Q: What does ML-r2SCAN give for the (0001) surface of Ir-Zn-Al compound Ir3Zn2Al [P-3m1, #164]?
A: The WF is 4.84 eV.